Estimates, from a fitted model

ML-estimated average atomic volume [Cu<sub>2</sub>Bi<sub>2</sub>Se<sub>3</sub>O<sub>2</sub>] = 19.21 Å³
Regarding As0.6P0.4F5, its ML-estimated compression modulus is 9 GPa.
Example 2.3. TiH7C3SeOF has an ML-estimated volume per atom of 11.21 Å³.
fwiw the ML-estimated Poisson coefficient of Ba<sub>0.42</sub>Ni<sub>4</sub>Sb<sub>10</sub>Sn<sub>2</sub> [Im-3] is 0.25